README: all listed values are machine-learned estimates of what the stated method would give and should not be cited as calculations or measurements. Some random noise has been added.

The estimated r2SCAN data give the interface segregation energy (referenced to the dopant inside the semiconductor, negative if the best interface site attracts it) for an extra C atom between lattice sites sitting between the Zr2Si (relaxed from COD 2310931) film and the Si(111) surface (remark: an idealized interface) as -2.8 eV.
In the estimated r2SCAN description of an interstitial Fe atom in the interfacial region of RhGe/Si(001) (remark: an idealized interface), the interface segregation energy (referenced to the dopant inside the semiconductor, negative if the best interface site attracts it) is -2.5 eV.
[estimated r2SCAN] The best-site segregation energy for a single Ta interstitial at the interface between amorphous Y2O3 and Si(001) (remark: an idealized interface; a learned potential made the glass) is 0.2 eV.
The table lists the estimated r2SCAN interface segregation energy (referenced to the dopant inside the semiconductor, negative if the best interface site attracts it) for a single As atom replacing Si at the plane of contact between ZrC and Si(111) (remark: an idealized interface) as -1.27 eV.
